hafnium nickel silicide Hf₄Ni₇Si₆ (space group Im-3m); ML-r²SCAN; estimated bandgap: 0.00 eV
calcium platinum aluminum germanide Ca₂PtAl₃Ge₄ (space group P-4m2); ML-r²SCAN; estimated bandgap: 0.00 eV
FeNiIrGa (space group F-43m); ML-r²SCAN; estimated bandgap: 0.00 eV
Ge₂InSb₄V (space group P-42m); ML-r²SCAN+rVV10; estimated bandgap: 0.00 eV